However they are worded, all statements below give machine-learned estimates of the named method's results, not calculations or measurements. Some random noise has been added.

In surrogate r2SCAN, the relaxed work of separation (cost per unit area of detaching the film, with the impurity on the more favourable face) associated with Pd2Si(11-21) (Fe2P structure) covered first with an amount of Cl equivalent to 0.94 ML and then with Cu(001) (remark: not checked against measurements) is about 1.7 J/m2.
Property: pair binding energy; system: the nearest-neighbour pair of an extra Mn atom between lattice sites and substitutional Hf on the Zn site in ZnSe (F-43m) (remark: all defects neutral); surrogate HSE06 value: 1.6 eV.
Going by surrogate HSE06, the neutral-interstitial binding energy for Ta at an interstitial site held at a dopant-vacancy complex of composition MgV in Ge should be 2.69 eV.
Method: surrogate r2SCAN+rVV10; property: relaxed separation work (lower of the values for leaving the impurity on the film or on the substrate); structure: the Sn(100)-on-δ-MoN-type MoN(0001) interface carrying Mn impurities at 7.0e14 cm⁻² (remark: this method has passed no lab check, and failed one on pairs that react); value: 2.4 J/m2.
In this work, the pairwise binding energy for the product of interstitial Zn falling into a monovacancy in Ge (Fd-3m) (remark: all defects neutral) at the surrogate HSE06 level is 3.91 eV.
Question: For interstitial Pt at the interface of Si(111) with an overlayer of PdCu3 (remark: an idealized interface), what is the energy of segregation (dopant at the optimal interface site minus dopant in the semiconductor) in surrogate r2SCAN? Answer: -2.3 eV.
The surrogate r2SCAN value of the impurity-modified work of separation for Ag(111) in contact with VSi2(11-21) (C40 structure) across an interface containing a sheet density of 7.6e14 Cl atoms per cm² (remark: not checked against measurements) is 0.34 J/m2.
At the surrogate r2SCAN level, the relaxed separation work (lower of the values for leaving the impurity on the film or on the substrate) for CuAu(101) bonded to anti-CdI2-type Nb2C(01-11) with B at 0.25 monolayer coverage in between (remark: not checked against measurements) is 3.0 J/m².
For the separation energy per unit area (after relaxation, impurity kept on the side that minimizes the energy) of an overlayer of K(110) on Hf-ended HfB2(0001) (aluminium diboride structure) with Si at 6.3 atoms per nm² at the buried interface (remark: not checked against measurements), surrogate r2SCAN yields about 1.3 J/m².
Surrogate HSE06 pair binding energy for the Ge vacancy as a nearest neighbour of a substitutional Se atom in Ge (remark: all defects neutral): 2.38 eV.
This section concerns the Pt(111)/Ni2B(101) (CuAl2 structure) boundary decorated with 1.0e15 atoms/cm² of H (remark: not checked against measurements), whose work of separation in surrogate r2SCAN is about 2.43 J/m2.
Note that the surrogate r2SCAN+rVV10 relaxed film-substrate work of separation for the Li(110)/Ta2C(0001) (anti-CdI2 structure) junction incorporating an amount of N equivalent to 1.15 ML (remark: this method has passed no lab check, and failed one on pairs that react) is about 4.0 J/m2.
For the interfacial segregation energy of the Ag_i defect at the plane of contact between Nb3In and Si(111) (remark: an idealized interface), surrogate r2SCAN yields -2.1 eV.
With surrogate HSE06, the pairing energy (isolated neutral defects minus neutral pair, positive if bound) for an interstitial Pd atom immediately neighbouring the Ag interstitial in ZnSe is 0.7 eV.
According to surrogate r2SCAN, the dopant segregation energy (best interface site relative to the semiconductor interior, negative if the interface is preferred) for Cl at an interstitial site sitting between the YB2 film and the Si(111) surface (remark: an idealized interface) equals -3.95 eV.
